- Ti₄O₅N₂ [#108]: ML-r²SCAN largest longitudinal g 7 mV m/N